{"formula": "In₂CrO₆(010) slab", "sg": "P2₁2₁2₁, #19", "xc": "ML-r2SCAN", "ionization potential [eV]": 7.38}
{"formula": "MgAg₆Ga₂", "sg": "C2/m, #12", "xc": "ML-r2SCAN", "energy of formation [eV per atom]": -0.03}
{"formula": "ZrGeO₄(112) covered by Ag(110), coincidence cell 2", "xc": "ML-r²SCAN+rVV10 with HSE06 band edges", "remark": "this method failed a lab check", "electron barrier [eV]": 2.46}
{"formula": "amorphous Ta29Ga26Sn23Zn22 oxide", "xc": "ML-r²SCAN+rVV10", "remark": "a learned potential made the glass", "density [g/cm³]": 6.64}
{"formula": "ZnNb₆Se₈", "sg": "P3̄, #147", "xc": "ML-r2SCAN", "bulk modulus [GPa]": 91}
{"formula": "β-Ga₁.₂₅Al₀.₇₅O₃/β-In₀.₂₅Al₀.₇₅GaO₃ interface, coherently strained to (001)-oriented β-Al₁.₂₅In₀.₂₅Ga₀.₅O₃", "xc": "an ML model of a dielectric-dependent hybrid with spin–orbit coupling", "remark": "this method failed a lab check", "hole barrier from the first layer into the second [eV]": -0.04}
{"formula": "Mg4MnO5", "sg": "C2/m", "case": "(021) surface", "xc": "ML-r2SCAN", "ionization potential [eV]": 3.30}
{"formula": "BaBe₃O₄", "sg": "P6̄2c, #190", "xc": "ML-HSE06", "estimated band gap [eV]": 5.56}